Learned estimates of DFT results for real and hypothetical materials

According to ML-r²SCAN, a neutral Ta monovacancy (V(Ta)) in TaNbB (Cmcm, no. 63) (μ_Ta at the Ta-rich limit) has a formation energy of 4.15 eV.

According to ML-r2SCAN with HSE06 band edges, a N monovacancy (V(N)) in Sr₅Ge₂N₆ (C2/c, no. 15) (remark: further charges may be stable) has a (+1/0) CTL above the VBM of 2.19 eV.

According to ML-TASK, Na2B2TeS3 (C2) has an estimated VBM–CBM gap of 3.28 eV.

At the ML-r²SCAN level, the (11-1) surface of KCdAlP₂ (P2/m, no. 10) shows an ionisation energy of 3.97 eV.

According to ML-r²SCAN, Sc₄Se₇S (P1, no. 1) has a κL (avg., isotopically pure, 300 K, r2SCAN-BTE) of 1.67 W/m·K.

According to ML-r2SCAN+rVV10, InS (010) [Pnnm]/6H SiC (0001)B (remark: this method failed a lab check) has a work per unit area to separate the interface into two free surfaces of 2.47 J/m².

According to ML-r2SCAN+rVV10 with HSE06 band edges, monolayer PtS2 on Sn(101) (remark: this method failed a lab check) has an n-type Schottky barrier of 0.78 eV.

At the ML-r²SCAN level, La5TiNbV5C12 (I4/mmm) shows an average linear thermal expansivity at T = 300 K of 7.0 ×10⁻⁶ K⁻¹.